Compound  Space group  Method  Result
tetragonal Ra2ZnAs2  I4/mmm  ML-r2SCAN  estimated smallest same-k valence-to-conduction gap with SOC 0.73 eV
monoclinic Pr3EuFe4O12  Pm  ML-r2SCAN+U and HSE06  electronic contribution to the polarizability 33.8 Å³ per formula unit